Approximate values from a learned model (not calculations)

amorphous Si64Al23Zr13 oxide; ML-r2SCAN+rVV10 (remark: a learned potential made the glass); Young's modulus: 76 GPa
cubic IrMg (Pm-3m, No. 221), neutral Ir vacancy, μ_Ir at the Ir-rich limit; ML-r2SCAN; formation energy: 0.74 eV
a-SiO2-SrO-TiO2-Y2O3 (34.4 mol% SrO, 8.3 mol% TiO2 and 4.2 mol% Y2O3, balance SiO2); ML-r2SCAN (remark: a learned potential made the glass); formation energy: -3.19 eV/atom
cubic Ir(111) contact on 4H SiC(0001)A, fit 2; ML-r2SCAN+rVV10 with HSE06 band edges (remark: this method failed a lab check); electron barrier: 1.90 eV
ScIn2GaAs3P (Pna21), (010) surface; ML-r2SCAN; surface energy: 0.58 J/m2
hexagonal Ir2CuSc8 (P63/mcm, No. 193); ML-r2SCAN; bulk modulus: 87 GPa
AgTa0.25Nb0.75O3–LaInO3 heterointerface, pseudomorphic on LaScO3(001); an ML model of a dielectric-dependent hybrid+SOC (remark: this method failed a lab check); electron barrier from the first layer into the second: 1.90 eV
crystalline W3IrN4/a-HfO2, with 4.5 interfacial O atoms per nm²; ML-r2SCAN (remark: a learned potential made the glass); unrelaxed work of separation: 3.82 J/m²
ZnSnSb2 (F-43m), (111) surface; ML-r2SCAN+rVV10; surface energy: 0.62 J/m2
Ca2PtTlGaBi3 (P-6m2), (10-16) surface; ML-r2SCAN+rVV10; surface energy: 0.63 J/m2
monoclinic CuCa5Te10 (Cm, No. 8); ML-r2SCAN; bulk modulus: 33.2 GPa
orthorhombic TiSbTe (Immm, No. 71); ML-r2SCAN; phonon-limited resistivity at 300 K: 53 μΩ cm
monoclinic Pd2Pt4Au (C2/m, No. 12); ML-r2SCAN; shear modulus: 50 GPa
orthorhombic Ba2SnTe4 (Ama2, No. 40), Te diffusing interstitially, path: the easiest; ML-HSE06 on a learned potential's paths; migration barrier: 0.51 eV
hexagonal LaPtP (P-6m2, No. 187), (0001) facet; ML-r2SCAN; surface energy: 1.53 J/m2
YLuO3/LaScO3 on SrHf0.5Ge0.5O3(001); an ML model of a dielectric-dependent hybrid+SOC (remark: this method failed a lab check); hole barrier from the first layer into the second: 0.42 eV
tetragonal La2Ni4Si3P (P4mm, No. 99); ML-r2SCAN; bulk modulus: 121 GPa
orthorhombic HfLu2N2 (Immm, No. 71), (103) facet; an ML model of the study of adsorption in HSE06+D4 (starting from r2SCAN's structures); adsorption energy of H by HSE06+D4: -0.97 eV
PbTiO3–CaZrO3 heterointerface, pseudomorphic on CaSnO3(001); an ML model of a dielectric-dependent hybrid+SOC (remark: this method failed a lab check); electron barrier from the first layer into the second: 2.30 eV
VSb2 on β-Ga2O3(-201); ML-r2SCAN with HSE06 band edges (remark: this method failed a lab check); electron barrier: 0.35 eV
Mn3Ni12Ge (P4/mmm), (112) surface; an ML model of the study of adsorption in HSE06+D4 (starting from r2SCAN's structures); adsorption energy of S by HSE06+D4: -2.39 eV
Ba(AsF6)2 (P-4m2); ML-r2SCAN and r2SCAN+rVV10; static dielectric constant: 4.36
LaGa4Sb2 (P42/mnm); ML-r2SCAN; predicted band gap: 0.00 eV
monoclinic CsUO3I (P21/m, No. 11); ML-r2SCAN+rVV10; mean electron effective mass: 24.8 m_e
FeMo7 (P4/mmm); ML-PBEsol; phonon-limited resistivity at 300 K: 15.0 μΩ cm
tetragonal LaCoGa2Si (I4mm, No. 107); ML-r2SCAN; bulk modulus: 96 GPa
SrHf0.25Ge0.75O3–AgNb0.75Sb0.25O3 heterointerface, pseudomorphic on PbHfO3(001); an ML model of a dielectric-dependent hybrid+SOC (remark: this method failed a lab check); hole barrier from the first layer into the second: -0.34 eV
Ti2Pd on AlP(001); ML-r2SCAN with HSE06 band edges (remark: this method failed a lab check); electron barrier: 0.49 eV
film of hexagonal PtSn(10-10) on cubic Si(110), fit 2; ML-r2SCAN+rVV10 (remark: this method failed a lab check); work of separation: 2.07 J/m²
triclinic C6H2Ag2Br2O4 (P-1, No. 2); ML-r2SCAN+rVV10; shear modulus: 9.7 GPa
a-Si0.55N0.45 (density 2.800 g/cm³); ML-r2SCAN (remark: a learned potential made the glass); static dielectric constant: 11.3
MoS2 monolayer on an AuAl2(111) electrode; ML-r2SCAN+rVV10; unrelaxed work of separation: 0.72 J/m²